Estimated by a model fitted to DFT

When a film of Po(100) [Pm-3m] on LaZn5(10-10) [P6/mmm] is calculated with estimated r²SCAN+rVV10, the work of separation is 1.72 J/m².

We ran estimated r²SCAN+rVV10 on Pnma TcP3(100) on I-42d CuGaS2(103) and found that its work of separation is 1.17 J/m².

When a film of YSi2(11-20) [P6/mmm] on Nb3S4(11-20) [P6_3/m] is calculated with estimated r²SCAN+rVV10, the work of separation is 0.99 J/m².

We ran estimated r²SCAN+rVV10 on a film of Hf(0001) [P6_3/mmc] on Li(111) [Im-3m] and found that its work of separation is 1.77 J/m².

When a film of Y2C(0001) [R-3m] on CdP2(100) [Pna2_1] is calculated with estimated r²SCAN+rVV10 (remark: this method failed a lab check: work of separation), the work of separation is 1.78 J/m².

We ran estimated r²SCAN+rVV10 on a film of HfO2(001) [P4_2/nmc] on LiOH(001) [P4/nmm] and found that its work of separation is 0.68 J/m².

When a film of InSe(0001) [R3m] on Be2C(111) [Fm-3m] is calculated with estimated r²SCAN+rVV10, the work of separation is 0.32 J/m².

We ran estimated r²SCAN+rVV10 on a film of Sr3P2O8(0001) [R-3m] on CuBSe2(103) [I-42d] and found that its work of separation is 0.51 J/m².

When P63/mmc Li3P(0001) on R3m Sb2TeSe2(0001) is calculated with estimated r²SCAN+rVV10, the work of separation is 0.49 J/m².

We ran estimated r²SCAN+rVV10 on a film of LaPt2(110) [Fd-3m] on TaMoN(001) [P4/nmm] and found that its work of separation is 1.99 J/m².

When Fm-3m HgPo(100) on I-42m Cu2ZnSiTe4(001) is calculated with estimated r²SCAN+rVV10 (remark: this method failed a lab check: work of separation), the work of separation is 0.61 J/m².

We ran estimated r²SCAN+rVV10 on a film of MoSi2(101) [I4/mmm] on SiO2(101) [P4_12_12] (remark: this method failed a lab check: work of separation) and found that its work of separation is 2.25 J/m².